Machine-learning estimates, not calculations

Task: estimate the ML-r2SCAN+rVV10 result for a Zr₂InN(0001) (P6₃/mmc)/BiO₂(100) (C2/c) stack (remark: this method failed a lab check: work of separation).
Answer: ideal work of separation (W_sep) 7.32 J m⁻²

Q: What does ML-r2SCAN+rVV10 give for P63/mmc Ru(0001) on Pm-3n Mo3Si(100)?
A: The ideal work of separation (W_sep) is 4.88 J m⁻².

Q: What does ML-r2SCAN+rVV10 give for an InF₃(011̄2) (R3̄c)/ScAl₃C₃(0001) (P6₃/mmc) stack?
A: The ideal work of separation (W_sep) is 2.37 J m⁻².

Q: What does ML-r2SCAN+rVV10 give for a SrNiF₆(112̄0) (R3̄m)/CeO₂(111) (Fm3̄m) stack?
A: The ideal work of separation (W_sep) is 0.98 J m⁻².

Task: estimate the ML-r2SCAN+rVV10 result for a Nb₃Ge(110) (Pm3̄n)/InAs(110) (F4̄3m) stack (remark: this method failed a lab check: work of separation).
Answer: ideal work of separation (W_sep) 2.79 J m⁻²

Task: estimate the ML-r2SCAN+rVV10 result for an YNi₂(111) (Fd3̄m)/In(101) (I4/mmm) stack.
Answer: ideal work of separation (W_sep) 2.84 J m⁻²

Q: What does ML-r2SCAN+rVV10 give for a Ge₂ON₂(100) (Cmc2₁)/InGaSb₂(100) (P4̄m2) [zincblende (110)] stack?
A: The ideal work of separation (W_sep) is 1.91 J m⁻².

Task: estimate the ML-r2SCAN+rVV10 result for a Pt₂Ge(112̄1) (P6̄2m)/WN(0001) (P6̄m2) stack.
Answer: ideal work of separation (W_sep) 4.58 J m⁻²

Q: What does ML-r2SCAN+rVV10 give for Cmcm YSi(010) on Fd-3m Ge(110) (remark: this method failed a lab check: work of separation)?
A: The ideal work of separation (W_sep) is 2 J m⁻².

Q: What does ML-r2SCAN+rVV10 give for an YF₃(010) (Pnma)/SrN₂O₆(110) (Pa3̄) stack?
A: The ideal work of separation (W_sep) is 0.44 J m⁻².

Task: estimate the ML-r2SCAN+rVV10 result for a SrN₂O₆(100) (Pa3̄)/Cu₃TaS₄(100) (P4̄3m) stack.
Answer: ideal work of separation (W_sep) 0.43 J m⁻²

Task: estimate the ML-r2SCAN+rVV10 result for a LaMg(110) (Pm3̄m)/Ru(101̄1) (P6₃/mmc) stack.
Answer: ideal work of separation (W_sep) 3.56 J m⁻²

Q: What does ML-r2SCAN+rVV10 give for a LaSn₃(100) (Pm3̄m)/CaMoO₄(001) (I4₁/a) stack (remark: this method failed a lab check: work of separation)?
A: The ideal work of separation (W_sep) is 0.94 J m⁻².

Task: estimate the ML-r2SCAN+rVV10 result for an YB₂(101̄1) (P6/mmm)/BaSnO₃(110) (Pm3̄m) stack (remark: this method failed a lab check: work of separation).
Answer: ideal work of separation (W_sep) 3.26 J m⁻²

Q: What does ML-r2SCAN+rVV10 give for Fm-3m ZrO2(111) on Fm-3m PbSe(100)?
A: The ideal work of separation (W_sep) is 0.51 J m⁻².

Q: What does ML-r2SCAN+rVV10 give for the HfSi(210) (FeB type)–Pb(001) interface (remark: this method has passed no lab check, and failed one on pairs that react)?
A: The separation work is 1.28 J m⁻².

Task: estimate the ML-r2SCAN+rVV10 result for a Pd₂B(010) (Pnnm)/SnO₂(110) (P4₂/mnm) stack (remark: this method failed a lab check: work of separation).
Answer: ideal work of separation (W_sep) 1.66 J m⁻²

Task: estimate the ML-r2SCAN+rVV10 result for a Lu(0001) (P6₃/mmc)/AlB₂(101̄1) (P6/mmm) stack.
Answer: ideal work of separation (W_sep) 3.32 J m⁻²

Task: estimate the ML-r2SCAN+rVV10 result for a Th(110) (Fm3̄m)/PrCd(100) (Pm3̄m) stack.
Answer: ideal work of separation (W_sep) 1.97 J m⁻²

Q: What does ML-r2SCAN+rVV10 give for a NbN(101̄0) (P6̄m2)/FeCo(110) (Pm3̄m) stack?
A: The ideal work of separation (W_sep) is 3.21 J m⁻².

Q: What does ML-r2SCAN+rVV10 give for a Ni₃Sn₄(201̄) (C2/m)/Cu(100) (Fm3̄m) stack?
A: The ideal work of separation (W_sep) is 2.49 J m⁻².

Task: estimate the ML-r2SCAN+rVV10 result for a Ti₅Si₄(100) (P4₁2₁2)/InS(010) (Pnnm) stack (remark: this method failed a lab check: work of separation).
Answer: ideal work of separation (W_sep) 2.54 J m⁻²

Task: estimate the ML-r2SCAN+rVV10 result for P-62m TaN(10-10) on Fm-3m Co2FeAl(111).
Answer: ideal work of separation (W_sep) 3.95 J m⁻²

Task: estimate the ML-r2SCAN+rVV10 result for Fm-3m Co2MnSn(100) on Pm-3m TmMg(100).
Answer: ideal work of separation (W_sep) 3.79 J m⁻²

Task: estimate the ML-r2SCAN+rVV10 result for a Ru(101̄1) (P6₃/mmc)/CdP₂(110) (Pna2₁) stack (remark: this method failed a lab check: work of separation).
Answer: ideal work of separation (W_sep) 2.76 J m⁻²

Task: estimate the ML-r2SCAN+rVV10 result for an AuZn(100) (Pm3̄m)/MgAl₂O₄(110) (Fd3̄m) stack (remark: this method failed a lab check: work of separation).
Answer: ideal work of separation (W_sep) 1.25 J m⁻²

Q: What does ML-r2SCAN+rVV10 give for a V₃B₄(001) (Immm)/TaAs(103) (I4₁md) stack?
A: The ideal work of separation (W_sep) is 3.54 J m⁻².

Q: What does ML-r2SCAN+rVV10 give for a Ti₅Al₂C₃(0001) (R3̄m)/BaMg₂Bi₂(0001) (P3̄m1) stack (remark: this method failed a lab check: work of separation)?
A: The ideal work of separation (W_sep) is 2.12 J m⁻².

Task: estimate the ML-r2SCAN+rVV10 result for a Pd₃Te₂(110) (Cmcm)/Ga₂Te₅(100) (I4/m) stack (remark: this method failed a lab check: work of separation).
Answer: ideal work of separation (W_sep) 0.82 J m⁻²

Q: What does ML-r2SCAN+rVV10 give for a TmIn₃(110) (Pm3̄m)/K₂Se₃(110) (Cmc2₁) stack (remark: this method failed a lab check: work of separation)?
A: The ideal work of separation (W_sep) is 1.31 J m⁻².

Q: What does ML-r2SCAN+rVV10 give for Pm-3m ZrRh3(111) on P4/mmm NbIr(101)?
A: The ideal work of separation (W_sep) is 5.29 J m⁻².

Task: estimate the ML-r2SCAN+rVV10 result for the NaF(001) (rock salt type)–Y(0001) interface (remark: this method failed a lab check: a work of adhesion's change between two substrates).
Answer: separation work 0.56 J m⁻²